Estimates for ideal, clean interfaces

Calculations on the TiW(100) [bcc (100)]/AuI(001) interface with ML-predicted r²SCAN+rVV10 (remark: this method failed a lab check: work of separation) yield an ideal work of separation (W_sep) of 1.4 J m-2.

With ML-predicted r²SCAN+rVV10, we obtain for Fm-3m Li2S(111) on Fm-3m PbTe(111) an ideal work of separation (W_sep) of 0.3 J m-2.

With ML-predicted r²SCAN+rVV10, we obtain for Fd-3m PrPt2(100) on C2/m Pt3Si(10-1) an ideal work of separation (W_sep) of 3.5 J m-2.

With ML-predicted r²SCAN+rVV10, we obtain for the TbHg(110)/SrSn(010) interface an ideal work of separation (W_sep) of 1.1 J m-2.

Calculations on I41/a AgTcO4(112) on Fd-3m Lu2Ti2O7(100) with ML-predicted r²SCAN+rVV10 yield an ideal work of separation (W_sep) of 0.8 J m-2.

With ML-predicted r²SCAN+rVV10, we obtain for P63/mcm Zr5Al3C(0001) on F-43m ZnTe(111)B (remark: this method failed a lab check: work of separation) an ideal work of separation (W_sep) of 1.6 J m-2.

Calculations on the Sr2Ta2O7(010)/Si(110) interface with ML-predicted r²SCAN+rVV10 yield an ideal work of separation (W_sep) of 1.1 J m-2.

With ML-predicted r²SCAN+rVV10, we obtain for the MgV2O6(001)/KAuO2(001) interface an ideal work of separation (W_sep) of 0.3 J m-2.

With ML-predicted r²SCAN+rVV10, we obtain for Fm-3m YP(100) on P4132 Ta3Al2C(110) an ideal work of separation (W_sep) of 2.1 J m-2.

With ML-predicted r²SCAN+rVV10, we obtain for Pnma GdScO3(100) on P21/c Ca3WO6(010) an ideal work of separation (W_sep) of 2.9 J m-2.

With ML-predicted r²SCAN+rVV10, we obtain for Pnma NiSi(011) on Fm-3m Cu(100) an ideal work of separation (W_sep) of 3.1 J m-2.

With ML-predicted r²SCAN+rVV10, we obtain for the AlGaAs2(100) [zincblende (110)]/FeP2(010) interface an ideal work of separation (W_sep) of 1.2 J m-2.

Calculations on the LaCuO3(10-14)/GaAs(110) interface with ML-predicted r²SCAN+rVV10 (remark: this method failed a lab check: work of separation) yield an ideal work of separation (W_sep) of 2 J m-2.

With ML-predicted r²SCAN+rVV10, we obtain for I41/amd YSi2(103) on Pm-3m MgAu(110) an ideal work of separation (W_sep) of 1.6 J m-2.

Calculations on an Ir(111)/RuB2(210) stack with ML-predicted r²SCAN+rVV10 (remark: this method has passed no lab check, and failed one on pairs that react) yield a separation work of 4.1 J m-2.

Calculations on Pm-3m TiRu(100) on P-3m1 PtTe2(0001) with ML-predicted r²SCAN+rVV10 yield an ideal work of separation (W_sep) of 2.2 J m-2.

With ML-predicted r²SCAN+rVV10, we obtain for the Ge(110)/La2Zr2O7(110) interface an ideal work of separation (W_sep) of 0.9 J m-2.

Calculations on the CoSi2(110)/ZnGa2Se4(100) interface with ML-predicted r²SCAN+rVV10 (remark: this method failed a lab check: work of separation) yield an ideal work of separation (W_sep) of 1 J m-2.

Calculations on the Ti8C5(0001)/CrGeTe3(0001) interface with ML-predicted r²SCAN+rVV10 (remark: this method failed a lab check: work of separation) yield an ideal work of separation (W_sep) of 2.5 J m-2.

Calculations on the Pa(101)/YZn(110) interface with ML-predicted r²SCAN+rVV10 yield an ideal work of separation (W_sep) of 2.7 J m-2.

With ML-predicted r²SCAN+rVV10, we obtain for the RbTbSe2(10-14)/Ca2PI(10-14) interface an ideal work of separation (W_sep) of 0.9 J m-2.

Calculations on Pm-3m HoRh(100) on P2/c MgWO4(010) with ML-predicted r²SCAN+rVV10 (remark: this method failed a lab check: work of separation) yield an ideal work of separation (W_sep) of 1.9 J m-2.

With ML-predicted r²SCAN+rVV10, we obtain for Fd-3m ScNi2(100) on I4/mmm Ba2ZnN2(001) (remark: this method failed a lab check: work of separation) an ideal work of separation (W_sep) of 2 J m-2.

Calculations on the CuMnAs(001)/CaSb2O6(10-12) interface with ML-predicted r²SCAN+rVV10 (remark: this method failed a lab check: work of separation) yield an ideal work of separation (W_sep) of 1.8 J m-2.